Calculated results with some random noise added

SiGe, interstitial Ca atoms in the +2 charge state, ordered zinc-blende by approximate HSE06 => migration energy (in all three dimensions) 2.01 eV